Surrogate-model predictions

surrogate r²SCAN+rVV10 gives a film of cubic AlP (100) on cubic SrTiO$_{3}$ (100) a work of separation of 1.87 J/m².
surrogate r²SCAN+rVV10 gives a film of cubic TiRu (100) on cubic Nb$_{3}$Sn (111) a work of separation of 4.38 J/m².
surrogate r²SCAN+rVV10 predicts that a film of H-phase Ti$_{2}$AlN (10$\bar{1}$0) on monoclinic NbAs$_{2}$ (10$\bar{1}$) has a work of separation of 1.55 J/m².
surrogate r²SCAN+rVV10 gives a film of tetragonal TaO$_{2}$ (100) on cubic Rb$_{2}$Se (110) (remark: this method failed a lab check: work of separation) a work of separation of 0.65 J/m².